These calculated values have been blurred a little, so none is exact

Within approximate r2SCAN, diffusion of interstitial Cu in MoS2 (P6_3/mmc, #194) (bulk 2H, charge state +1) is found to have a (0 0 1) in-plane migration barrier of 0.41 eV.

Diffusion of interstitial Ti in CSi (P6_3mc, #186) (4H, charge state +2, unpaired electrons: 2) was studied in approximate HSE06, where its (0 0 1) in-plane migration barrier equals 3.25 eV.

Within approximate r2SCAN, diffusion of interstitial Cr in Al2O3 (R-3c, #167) (corundum, charge state +3, unpaired electrons: 3) (remark: 1 of the search's elastic bands or relaxations gave no result, which could hide a lower path) is found to have an Em along [0 0 1] of 3.38 eV.

Diffusion of interstitial Ge in O4SiZr (I4_1/amd, #141) (zircon-type, charge state 0) was studied in approximate HSE06, where its Em along [0 0 1] equals 0.16 eV.